calcium zirconium oxide (Ca2ZrO4) (I4/mmm), (213) slab by ML-r2SCAN meta-GGA → predicted E_g(surface) 3.44 eV
sodium gadolinium copper sulfide (NaGd2CuS4) (Cmcm), (001) slab by ML-r2SCAN+rVV10 → predicted E_g(surface) 0.81 eV
(100)-oriented C8H16N6NiO4 surface (P21/c) by ML-r2SCAN+rVV10 → predicted E_g(surface) 2.38 eV
copper niobium oxide (CuNb2O6) (P42/mnm), (001) slab by ML-r2SCAN+U → predicted E_g(surface) 1.12 eV
ZrPdSn (F-43m), (100) surface by ML-r2SCAN meta-GGA → predicted E_g(surface) 0.00 eV
lanthanum copper silver telluride (LaCu2AgTe3) (I-42m), (101) slab by ML-r2SCAN+rVV10 → predicted E_g(surface) 0.67 eV
Na3InP2 (Ibam), (010) surface by ML-r2SCAN meta-GGA → predicted E_g(surface) 1.37 eV
calcium zirconium molybdenum oxide (Ca2ZrMoO6) (P-1), (1-10) slab by ML-r2SCAN+U → predicted E_g(surface) 1.25 eV
BaLaZn3InO7 (P63mc), (11-20) surface by ML-r2SCAN meta-GGA → predicted E_g(surface) 2.21 eV
MgSc2O4 (Fd-3m), (100) surface by ML-r2SCAN meta-GGA → predicted E_g(surface) 3.91 eV
gadolinium indium nitride (GdInN2) (R-3m), (01-15) slab by ML-r2SCAN meta-GGA → predicted E_g(surface) 1.09 eV
C5H5CoN5Pd3 (P-1), (010) surface by ML-r2SCAN+rVV10 → predicted E_g(surface) 1.23 eV
(211)-oriented cubic perovskite LaCrO3 surface by ML-r2SCAN+U → predicted E_g(surface) 1.89 eV
Rb2TeO4 (Pnma), (110) surface by ML-r2SCAN meta-GGA → predicted E_g(surface) 3.04 eV
CaCuW2S8 (P-1), (001) surface by ML-r2SCAN meta-GGA → predicted E_g(surface) 0.40 eV
(210)-oriented Cu1 Ga3 P2 Se2 surface (P-4m2) by ML-r2SCAN meta-GGA → predicted E_g(surface) 0.69 eV